Formula; Symmetry; Functional; Photon energy at which the direct absorption coefficient reaches 1 μm⁻¹ [eV]
BaBAs2Se8; P21/c; ML-r2SCAN+U shifted to the HSE06 gap; 1.93
LiAlSiS4; P-1; ML-r2SCAN+rVV10 shifted to the HSE06 gap; 4.68